At the ML-r²SCAN level, Pb3SiO5 (P4_2/mmc) shows a hole mass of 1.5 m_e.
According to ML-r²SCAN, Te2ZrSe4 (P4_122) has a hole mass of 0.8 m_e.
At the ML-r²SCAN+rVV10 level, NpTl2LiSe4 (P-1) shows a hole mass of 1.1 m_e.
At the ML-r²SCAN+rVV10 level, Al2MgTe2S2 (C2) shows a hole mass of 1.0 m_e.
According to ML-r²SCAN+U, Ni7MgSb16O48 (R-3m) has a hole mass of 9 m_e.
According to ML-r²SCAN, SnTl2K2O6 (C2/m) has a hole mass of 4 m_e.
According to ML-r²SCAN+rVV10, Er2Li2Na3CsBr12 (P-1) has a hole mass of 4 m_e.
According to ML-r²SCAN, Ga2SiFe12S24 (Imm2) has a hole mass of 6 m_e.
According to ML-r²SCAN+rVV10, GaHgAsBr2 (Fddd) has a hole mass of 0.8 m_e.
According to ML-r²SCAN+U, FeAgGeO4 (I-4) has a hole mass of 8 m_e.
According to ML-r²SCAN, Ga8Al4Si3O24 (P2_1/m) has a hole mass of 9 m_e.
According to ML-r²SCAN+rVV10, Sr3SI3Br (P2_1/m) has a hole mass of 2.2 m_e.
According to ML-r²SCAN, ReY3O8 (Cmcm) has a hole mass of 2.7 m_e.
At the ML-r²SCAN level, GeReF6 (R-3) shows a hole mass of 11 m_e.
According to ML-r²SCAN, CaO2 (Pnma) has a hole mass of 1.9 m_e.
According to ML-r²SCAN+rVV10, Th2H3AgN4 (P-1) has a hole mass of 1.1 m_e.
At the ML-r²SCAN+U level, MoLiOF4 (P4/n) shows a hole mass of 22 m_e.
At the ML-r²SCAN+U level, Ta2Mg7Ca14Sr7O40 (P2_12_12_1) shows a hole mass of 9 m_e.
At the ML-HSE06 with spin-orbit coupling where it matters, averaged at 300 K, over all directions level, Ag4SnGe3P4H12Br12 (P1) (carriers: holes) shows a mean hole mass in HSE06 of 0.6 mₑ.
At the ML-HSE06 with spin-orbit coupling where it matters, averaged at 300 K, over all directions level, MgGe2Se3 (Immm) shows a mean hole mass in HSE06 of 0.14 mₑ.
According to ML-r²SCAN+U, CsMn3O6 (C2/m) has a hole mass of 5 m_e.
According to ML-r²SCAN+U+rVV10, Ta(C4O4)(OH)·3H2O (P-1) has a hole mass of 7 m_e.
According to ML-r²SCAN+rVV10, ZrZn2SnS5 (P21/m) has a hole mass of 0.7 m_e.
According to ML-r²SCAN+rVV10, AuFr4I3 (Cmmm) has a hole mass of 4 m_e.
At the ML-r²SCAN+U level, Cr2YSnO8 (F222) shows a hole mass of 5 m_e.
At the ML-r²SCAN level, Hg8Nb4AsP3O28 (Cm) shows a hole mass of 3.2 m_e.
According to ML-r²SCAN, Ru2Ca7SrO12 (Cmcm) has a hole mass of 4 m_e.
According to ML-r²SCAN+rVV10, Zr4Rb7CsCl24 (Cmcm) has a hole mass of 5 m_e.
According to ML-r²SCAN, SnTl3K3O8 (R-3m) has a hole mass of 2.7 m_e.
According to ML-r²SCAN, TlVO5Te (Pna2_1) has a hole mass of 4 m_e.
According to ML-r²SCAN+rVV10, C11H16Cl2Br2O2Zn (P-1) has a hole mass of 8 m_e.
At the ML-r²SCAN+rVV10 level, H24C34N5Cl (C2/c) shows a hole mass of 7 m_e.